Estimates, from a fitted model

For each compound: ML-estimated elastic constant C12 [GPa]; ML-estimated thermal conductivity κ [W/(m K)]
CoNiCd 105 32
Ti0.23Ni1.77 [#221] 152 47
La2NiS2F4 72 2.1
Ba6Ge4Ho2O17 [#194] 61 2.0
MnNi5 142 74
Pr0.96Ce0.04 21.8 8
NiB2 [#194] 197 48
HoMn2B2C 94 11
Ca0.25Yb0.75 14.6 9
W3N2 210 29
molybdenum monoarsenide 120 32
SmHf [#225] 41.4 13
Zn3Al2Sn3O12 121 4.5
LiCo0.63Al0.37O2 100 6.1
Sr2Hf2SiO8 86 2.0
SrCo 21.4 5.4
CaTi4(TaO4)6 138 2.2
Nb0.71Hf0.29 110 17
Ti2Ho2S7 49.2 0.9
Mo0.27Nb0.73 144 64
Tb4Ti2S3O7 106 2.8
Ni1.04Si1.91Ge0.02 133 43
Sr2Mn2MgAs2O2 55 2.6
MnCoC 110 10
Ho2CrAl4Ge2 60 14
Ga0.13Al0.87P 61 23
Tl3I2Cl 14.1 0.33
Ga2Se3O12 29.2 4.4
Fe0.2Co0.8 154 100
HAu 72 10
Hf0.98Y0.02O1.909 157 6.9
Nb0.2Mo0.8 156 120